Estimated by a model fitted to DFT

orthorhombic NdBO3(101) grown on tetragonal Zr3GeO8(001) was studied in ML-estimated r2SCAN+rVV10, where its W_sep equals 1.6 J m⁻². Within ML-estimated r2SCAN+rVV10, tetragonal Zr5Te4(110) grown on orthorhombic Ir3Si4(100) is found to have a W_sep of 1.6 J m⁻². tetragonal Ta2Se(001) grown on tetragonal CsN3(101) was studied in ML-estimated r2SCAN+rVV10 (remark: this method failed a lab check: work of separation), where its W_sep equals 0.2 J m⁻². tetragonal Sn(101) grown on hexagonal TiB2(10-11) was studied in ML-estimated r2SCAN+rVV10, where its W_sep equals 1.9 J m⁻². cubic Ag(100) grown on cubic Mo3Ge(110) was studied in ML-estimated r2SCAN+rVV10, where its W_sep equals 2.8 J m⁻². monoclinic CuAl(10-1) grown on trigonal Sc2C(01-11) was studied in ML-estimated r2SCAN+rVV10, where its W_sep equals 2.5 J m⁻². Within ML-estimated r2SCAN+rVV10, orthorhombic Ru2Si(010) grown on rhombohedral ZnPtF6(01-12) (remark: this method failed a lab check: work of separation) is found to have a W_sep of 1.2 J m⁻². tetragonal RuO2(110) grown on monoclinic In2Si2O7(010) was studied in ML-estimated r2SCAN+rVV10 (remark: this method failed a lab check: work of separation), where its W_sep equals 0.9 J m⁻². cubic NbO(100) grown on tetragonal CrO2(100) was studied in ML-estimated r2SCAN+rVV10, where its W_sep equals 3.5 J m⁻². cubic NdCd(110) grown on cubic ScPdSb(110) was studied in ML-estimated r2SCAN+rVV10 (remark: this method failed a lab check: work of separation), where its W_sep equals 2 J m⁻². Within ML-estimated r2SCAN+rVV10, hexagonal Hf5Ge3(0001) grown on trigonal AgScSe2(0001) (remark: this method failed a lab check: work of separation) is found to have a W_sep of 2.5 J m⁻². tetragonal Y2BiO2(101) grown on tetragonal BaTiO3(210) was studied in ML-estimated r2SCAN+rVV10 (remark: this method failed a lab check: work of separation), where its W_sep equals 1.7 J m⁻². Within ML-estimated r2SCAN+rVV10, Im-3m W(110) on P212121 ZnO2H2(001) (remark: this method failed a lab check: work of separation) is found to have a W_sep of 1.9 J m⁻². cubic TaC(100) grown on orthorhombic Zr3AlN(001) was studied in ML-estimated r2SCAN+rVV10, where its W_sep equals 3 J m⁻². hexagonal Nb3Se4(11-20) grown on SiO2(001) (I-42d) was studied in ML-estimated r2SCAN+rVV10 (remark: this method failed a lab check: work of separation), where its W_sep equals 1.1 J m⁻². Within ML-estimated r2SCAN+rVV10, cubic ThRh3(110) grown on orthorhombic Si2CN4(100) (remark: this method failed a lab check: work of separation) is found to have a W_sep of 2.1 J m⁻². hexagonal Ni3N(0001) grown on hexagonal Sr3GaN3(0001) was studied in ML-estimated r2SCAN+rVV10 (remark: this method failed a lab check: work of separation), where its W_sep equals 2.1 J m⁻². Within ML-estimated r2SCAN+rVV10, trigonal HfS2(0001) grown on trigonal AlAsO4(0001) is found to have a W_sep of 0.4 J m⁻². Pm-3m YbPd(110) on Fm-3m Al(111) was studied in ML-estimated r2SCAN+rVV10, where its W_sep equals 2.3 J m⁻². cubic Mg2Sn(110) grown on cubic InP(110) was studied in ML-estimated r2SCAN+rVV10, where its W_sep equals 0.9 J m⁻². Within ML-estimated r2SCAN+rVV10, Pm-3m ScAl3(100) on I41md TaAs(001) is found to have a W_sep of 3.8 J m⁻². I4/mmm NbPd3(101) on P63/mmc Zr(0001) was studied in ML-estimated r2SCAN+rVV10, where its W_sep equals 4.2 J m⁻². Within ML-estimated r2SCAN+rVV10, tetragonal CoSn2(101) grown on hexagonal Tm(0001) is found to have a W_sep of 2.9 J m⁻². Within ML-estimated r2SCAN+rVV10, cubic La2Hf2O7(110) grown on cubic CdSe(110) is found to have a W_sep of 0.5 J m⁻². cubic Cu2O(110) grown on rhombohedral B6P(10-11) was studied in ML-estimated r2SCAN+rVV10, where its W_sep equals 1.9 J m⁻². Within ML-estimated r2SCAN+rVV10, Cmcm BaZnOS(001) on Pnnm InS(010) is found to have a W_sep of 0.8 J m⁻². Within ML-estimated r2SCAN+rVV10, TaN(10-10) (P-6m2) grown on tetragonal Ta4N5(100) is found to have a W_sep of 2 J m⁻². Pd(111) on Cu2O(111) (cuprite structure) was studied in ML-estimated r2SCAN+rVV10 (remark: this method failed a lab check: a work of adhesion's change between two substrates), where its W_sep equals 2.2 J m⁻². hexagonal Nb5N6(0001) grown on hexagonal Ru(10-10) was studied in ML-estimated r2SCAN+rVV10, where its W_sep equals 2.9 J m⁻². a TiN(001)/NbN(110) stack was studied in ML-estimated r2SCAN+rVV10 (remark: this method has passed no lab check, and failed one on pairs that react), where its W_sep equals 2.6 J m⁻². orthorhombic PtSi(101) grown on cubic LuPd(110) was studied in ML-estimated r2SCAN+rVV10, where its W_sep equals 3 J m⁻². tetragonal SrAu2O4(110) grown on orthorhombic CsO(011) was studied in ML-estimated r2SCAN+rVV10, where its W_sep equals 0.7 J m⁻².